Surrogate-model predictions

{"compound": "polar orthorhombic HfO2", "space_group": "Pca2_1, #29", "system": "vacancy-assisted diffusion of substitutional N on O sites, q = 0", "method": "ML-predicted r²SCAN", "migration barrier [eV]": 2.04}
{"compound": "wurtzite BeO", "space_group": "P6_3mc, #186", "system": "vacancy-assisted diffusion of substitutional N on O sites, q = +3", "method": "surrogate r²SCAN", "migration barrier [eV]": 2.91}
{"compound": "3C-SiC", "space_group": "F-43m, #216", "system": "vacancy-assisted diffusion of substitutional Fe on Si sites, q = -1", "method": "ML-predicted HSE06", "migration barrier [eV]": 4.01}
{"compound": "zinc-blende CdTe", "space_group": "F-43m, #216", "system": "Co interstitial migration, q = +1", "method": "ML-r²SCAN", "migration barrier [eV]": 0.44}
{"compound": "bixbyite Y2O3", "space_group": "Ia-3, #206", "system": "N interstitial migration, q = -1", "method": "estimated r²SCAN", "migration barrier [eV]": 1.45}
{"compound": "tetragonal ZrO2", "space_group": "P4_2/nmc, #137", "system": "vacancy-assisted diffusion of substitutional Sr on Zr sites, q = -6", "method": "estimated HSE06", "migration barrier [eV]": 3.05}